Estimated by a model fitted to DFT

{"compound": "Sr(111)/rutile-type GeO2(110) stack", "method": "surrogate r2SCAN+rVV10", "remark": "this method failed a lab check: a work of adhesion's change between two substrates", "ideal work of separation (W_sep) [J/m²]": 2.36}
{"compound": "tetragonal Sr2Nb5O9(001)/rhombohedral CsGeI3(11-20) stack", "method": "surrogate r2SCAN+rVV10", "remark": "this method failed a lab check: work of separation", "separation work [J/m²]": 0.67}
{"compound": "B27-TiB(001)/hexagonal Pd2Ge(10-10) stack", "method": "surrogate r2SCAN+rVV10", "separation work [J/m²]": 3.74}
{"compound": "CuAu(101)/ε-TaN-type TaN(11−20) stack", "method": "surrogate r2SCAN+rVV10", "remark": "this method has passed no lab check, and failed one on pairs that react", "ideal work of separation (W_sep) [J/m²]": 1.57}
{"compound": "hexagonal CaAgP(0001)/cubic Rb2PtCl6(111) stack", "method": "surrogate r2SCAN+rVV10", "separation work [J/m²]": 0.94}
{"compound": "δ-NbN(100)/rhombohedral CuGaO2(01-12) stack", "method": "surrogate r2SCAN+rVV10", "remark": "this method failed a lab check: work of separation", "separation work [J/m²]": 1.85}
{"compound": "trigonal CaZn2P2(0001)/tetragonal Ag2BaGeS4(110) stack", "method": "surrogate r2SCAN+rVV10", "separation work [J/m²]": 0.81}
{"compound": "cubic Mo3Si(110)/tetragonal CuGaSe2(110) stack", "method": "surrogate r2SCAN+rVV10", "remark": "this method failed a lab check: work of separation", "separation work [J/m²]": 2.82}
{"compound": "hexagonal Pd2Si(10-10)/orthorhombic NiSi(011) stack", "method": "surrogate r2SCAN+rVV10", "separation work [J/m²]": 3.03}
{"compound": "rhombohedral Sb(0001)/hexagonal Zr3Al3C5(0001) stack", "method": "surrogate r2SCAN+rVV10", "separation work [J/m²]": 1.27}
{"compound": "Al3Sc(111)/Nb2C(01−12) stack", "method": "surrogate r2SCAN+rVV10", "remark": "this method has passed no lab check, and failed one on pairs that react", "ideal work of separation (W_sep) [J/m²]": 2.95}
{"compound": "P63/mmc Co(10-10) on Pna21 ZnCl2(100)", "method": "surrogate r2SCAN+rVV10", "remark": "this method failed a lab check: work of separation", "separation work [J/m²]": 1.11}